Task: estimate the ML-r²SCAN+rVV10 with HSE06 band edges result for a Fd-3m YIr2(100) contact on P-4m2 Ga2AsP(100) [zincblende (110)] (remark: this method failed a lab check).
Answer: E_c − E_F at the interface 1.1 eV

Task: estimate the ML-r²SCAN result for PtGa2W3 (space group P4/mmm, No. 123).
Answer: estimated VBM–CBM gap 0.0 eV

Task: estimate the ML-HSE06 result for non-crystalline Si0.39Ta0.31Y0.3O1.385N0.414 (remark: a learned potential made the glass).
Answer: estimated energy gap including band tails 3.9 eV

Task: estimate the ML-r²SCAN with HSE06 band edges result for the GaSb(110)–ScNi interface (remark: this method failed a lab check).
Answer: E_c − E_F at the interface 0.2 eV

Q: What does ML-r²SCAN+rVV10 give for BaSiSe3 (space group C2/m, No. 12)?
A: The estimated VBM–CBM gap is 2.3 eV.

Q: What does ML-r²SCAN give for the (110) surface of CsSc2ThTe2 (space group P4mm)?
A: The surface energy per unit area is 0.5 J/m2.

Q: What does ML-r²SCAN give for the (100) facet of BaSnSiO5 (space group C2/c, No. 15)?
A: The ionization potential (IP) is 6.1 eV.

Task: estimate the ML-r²SCAN with HSE06 band edges result for zinc-site lithium in SrZn2(AsO4)2 (space group P2_1/c, No. 14) (growth conditions most conducive to defect formation) (remark: further charges may be stable).
Answer: defect formation energy with E_F halfway between the VBM and CBM 0.9 eV

Q: What does ML-r²SCAN give for the (101) facet of CaTa3Ga4W (space group Imm2, No. 44)?
A: The work function is 3.7 eV.

Q: What does ML-r²SCAN with HSE06 band edges give for terbium-site aluminum in SrInTbSe3 (space group Cmcm, No. 63) (growth conditions most conducive to defect formation) (remark: further charges may be stable)?
A: The defect formation energy with E_F halfway between the VBM and CBM is 0.9 eV.

Q: What does ML-HSE06 give for TlPbNpBr6 (space group P-31c, No. 163)?
A: The estimated VBM–CBM gap is 3.5 eV.

Task: estimate the ML-r²SCAN result for non-crystalline 84Al2O3·16P2O5 (remark: a learned potential made the glass).
Answer: ε_s 7.3